Approximate values: calculated results with some random noise added.

Q: What is the approximate r2SCAN binding energy between a solute atom and a vacancy (positive if favourable) for Ge migration by the vacancy mechanism in Ir (Fm-3m, fcc, on Ir's site, paired with a vacancy of Ir)? A: about 0.32 eV.
For a system consisting of a missing Sc atom (V_Sc) in cubic Sc₂O₃ (remark: the host may rearrange around v_Sc(+2); the host may rearrange around v_Sc(+1); a lower state of v_Sc(+2) may be missing), the approximate HSE06 (+2/+1) double donor level above the valence band is 0.7 eV.
Approximate r²SCAN+rVV10 with HSE06 band edges CBO (PtSeTe − PtSSe) for the 2D heterostructure PtSeTe/PtSSe: 0.2 eV.
Estimated metastable (+1/0) donor level above the valence band for a vacancy of P next to interstitial H in zinc-blende GaP (F-43m) (remark: v_P–H_i can rearrange into a lower defect) (approximate HSE06): about 0.38 eV.
